{"formula": "1L SnS/Cr(100) interface", "xc": "ML-r2SCAN+rVV10", "unrelaxed work of adhesion [J m⁻²]": 4.76}
{"formula": "1L GaS/Ir(110) interface", "xc": "ML-r2SCAN+rVV10", "unrelaxed work of adhesion [J m⁻²]": 1.43}
{"formula": "1L GaTe/Ag(100) interface", "xc": "ML-r2SCAN+rVV10", "unrelaxed work of adhesion [J m⁻²]": 0.63}
{"formula": "monolayer PtTe2 on 1T-TaSe2", "xc": "ML-r2SCAN+rVV10", "unrelaxed work of adhesion [J m⁻²]": 0.31}
{"formula": "1L PtTe2/IrO2(110) interface", "xc": "ML-r2SCAN+rVV10", "unrelaxed work of adhesion [J m⁻²]": 1.19}
{"formula": "1L Bi2Se3/IrTe2 interface", "xc": "ML-r2SCAN+rVV10", "unrelaxed work of adhesion [J m⁻²]": 0.29}
{"formula": "1L Bi2Te3/V(110) interface", "xc": "ML-r2SCAN+rVV10", "unrelaxed work of adhesion [J m⁻²]": 3.85}
{"formula": "monolayer h-BN on V(110)", "xc": "ML-r2SCAN+rVV10", "unrelaxed work of adhesion [J m⁻²]": 1.57}
{"formula": "1L GaS/TaSe2 interface", "xc": "ML-r2SCAN+rVV10", "unrelaxed work of adhesion [J m⁻²]": 0.25}
{"formula": "1L SnSe/TiS2 interface", "xc": "ML-r2SCAN+rVV10", "unrelaxed work of adhesion [J m⁻²]": 0.41}
{"formula": "1L SnO/MoSi2(110) interface", "xc": "ML-r2SCAN+rVV10", "unrelaxed work of adhesion [J m⁻²]": 1.30}
{"formula": "1L MoS2/Cu(111) interface", "xc": "ML-r2SCAN+rVV10", "unrelaxed work of adhesion [J m⁻²]": 1.00}
{"formula": "1L BiOI/Pt(100) interface", "xc": "ML-r2SCAN+rVV10", "unrelaxed work of adhesion [J m⁻²]": 0.97}
{"formula": "1L PtSe2/V(110) interface", "xc": "ML-r2SCAN+rVV10", "unrelaxed work of adhesion [J m⁻²]": 3.60}
{"formula": "monolayer Sb2Te3 on TiSe2", "xc": "ML-r2SCAN+rVV10", "unrelaxed work of adhesion [J m⁻²]": 0.27}
{"formula": "1L arsenene/Ta(111) interface", "xc": "ML-r2SCAN+rVV10", "unrelaxed work of adhesion [J m⁻²]": 5.83}
{"formula": "monolayer α-In2Se3 (tetrahedral In down) on IrO2(110)", "xc": "ML-r2SCAN+rVV10", "unrelaxed work of adhesion [J m⁻²]": 1.08}
{"formula": "1L ZrNCl/Ag(111) interface", "xc": "ML-r2SCAN+rVV10", "unrelaxed work of adhesion [J m⁻²]": 0.42}
{"formula": "monolayer phosphorene on NbSe2", "xc": "ML-r2SCAN+rVV10", "unrelaxed work of adhesion [J m⁻²]": 0.31}
{"formula": "1L SnSe/ZrSiSe interface", "xc": "ML-r2SCAN+rVV10", "unrelaxed work of adhesion [J m⁻²]": 0.38}
{"formula": "1L MoS2/NiTe2 interface", "xc": "ML-r2SCAN+rVV10", "unrelaxed work of adhesion [J m⁻²]": 0.30}
{"formula": "monolayer h-BN on Sn(101)", "xc": "ML-r2SCAN+rVV10", "unrelaxed work of adhesion [J m⁻²]": 0.27}
{"formula": "monolayer Bi2Se3 on Cu(111)", "xc": "ML-r2SCAN+rVV10", "unrelaxed work of adhesion [J m⁻²]": 1.09}
{"formula": "1L PtTe2/In(101) interface", "xc": "ML-r2SCAN+rVV10", "unrelaxed work of adhesion [J m⁻²]": 0.57}
{"formula": "1L InSe/Ti2CCl2 interface", "xc": "ML-r2SCAN+rVV10", "unrelaxed work of adhesion [J m⁻²]": 0.22}
{"formula": "1L MoSe2/Ta2Se interface", "xc": "ML-r2SCAN+rVV10", "unrelaxed work of adhesion [J m⁻²]": 0.35}
{"formula": "1L h-BN/AuAl2(111) interface", "xc": "ML-r2SCAN+rVV10", "unrelaxed work of adhesion [J m⁻²]": 0.30}
{"formula": "1L WSSe (S side down)/ZrSiTe interface", "xc": "ML-r2SCAN+rVV10", "unrelaxed work of adhesion [J m⁻²]": 0.28}
{"formula": "1L TiS3/TiS2 interface", "xc": "ML-r2SCAN+rVV10", "unrelaxed work of adhesion [J m⁻²]": 0.28}
{"formula": "1L WSSe (S side down)/Td-WTe2 interface", "xc": "ML-r2SCAN+rVV10", "unrelaxed work of adhesion [J m⁻²]": 0.26}
{"formula": "1L PbI2/1T-TaSe2 interface", "xc": "ML-r2SCAN+rVV10", "unrelaxed work of adhesion [J m⁻²]": 0.21}
{"formula": "1L MoSSe (S side down)/Cd(0001) interface", "xc": "ML-r2SCAN+rVV10", "unrelaxed work of adhesion [J m⁻²]": 0.51}